{"compound": "amorphous SiO2/HfO2 gate stack with 50% Mo–50% Ga oxide dipole layer", "method": "ML-DFT-r2SCAN", "remark": "a learned potential made the glass; this method failed a lab check; the HfO2 is largely crystalline", "ΔVth [V]": -0.017}
{"compound": "amorphous SiO2/HfO2 gate stack with 50% Mo–50% Lu oxide dipole layer", "method": "ML-DFT-r2SCAN", "remark": "a learned potential made the glass; this method failed a lab check; the HfO2 is largely crystalline", "ΔVth [V]": -0.114}
{"compound": "amorphous SiO2/HfO2 gate stack with 75% Ca–25% Pb oxide dipole layer", "method": "ML-DFT-r2SCAN", "remark": "a learned potential made the glass; this method failed a lab check; the HfO2 is largely crystalline", "ΔVth [V]": -0.905}
{"compound": "amorphous SiO2/HfO2 gate stack with 50% Li–50% W oxide dipole layer", "method": "ML-DFT-r2SCAN", "remark": "a learned potential made the glass; this method failed a lab check; the HfO2 is largely crystalline", "ΔVth [V]": -0.651}
{"compound": "amorphous SiO2/HfO2 gate stack with 75% Ta–25% V oxide dipole layer", "method": "ML-DFT-r2SCAN", "remark": "a learned potential made the glass; this method failed a lab check; the HfO2 is largely crystalline", "ΔVth [V]": -0.285}
{"compound": "amorphous SiO2/HfO2 with an oxide layer of 75% Po and 25% Ra", "method": "ML-DFT-r2SCAN", "remark": "a learned potential made the glass; this method failed a lab check; the HfO2 is largely crystalline", "ΔVth [V]": -1.104}
{"compound": "amorphous SiO2/HfO2 stack with an oxide layer whose cations are 50% barium and 50% protactinium at a combined areal density of 3.6×10¹⁴ cm⁻²", "method": "ML-DFT-r2SCAN", "remark": "a learned potential made the glass; this method failed a lab check; the HfO2 is largely crystalline", "ΔVth [V]": -0.688}
{"compound": "amorphous SiO2/HfO2 gate stack with 75% Ho–25% Sc oxide dipole layer", "method": "ML-DFT-r2SCAN", "remark": "a learned potential made the glass; this method failed a lab check; the HfO2 is largely crystalline", "ΔVth [V]": -0.303}
{"compound": "amorphous SiO2/HfO2 stack with an oxide layer whose cations are 50% niobium and 50% samarium at a combined areal density of 3.6×10¹⁴ cm⁻²", "method": "ML-DFT-r2SCAN", "remark": "a learned potential made the glass; this method failed a lab check; the HfO2 is largely crystalline", "ΔVth [V]": -0.253}
{"compound": "amorphous SiO2/HfO2 gate stack with 75% Li–25% Sc oxide dipole layer", "method": "ML-DFT-r2SCAN", "remark": "a learned potential made the glass; this method failed a lab check; the HfO2 is largely crystalline", "ΔVth [V]": -0.715}
{"compound": "amorphous SiO2/HfO2 gate stack with 75% Ta–25% Sn oxide dipole layer", "method": "ML-DFT-r2SCAN", "remark": "a learned potential made the glass; this method failed a lab check; the HfO2 is largely crystalline", "ΔVth [V]": -0.218}
{"compound": "amorphous SiO2/HfO2 gate stack with 50% Dy–50% Yb oxide dipole layer", "method": "ML-DFT-r2SCAN", "remark": "a learned potential made the glass; this method failed a lab check; the HfO2 is largely crystalline", "ΔVth [V]": -0.339}